Estimates, from a fitted model

Columns: ML-estimated lattice thermal conductivity [W/mK]; ML-estimated thermal conductivity [W/(m K)]
TlAlTe2 = 0.52 0.61
PtP2Te = 9.4 7.7
Ir6In32O21 = 3.79 3.90
ZrSe0.72S0.18 = 4.44 6.9
PtGe2P2.9Sn0.1 = 10.6 6.2
Ba3Ga2As4 = 0.97 1.17
NiHoIn = 3.85 13.7
AgInSeS0.75Te0.25 = 0.402 0.50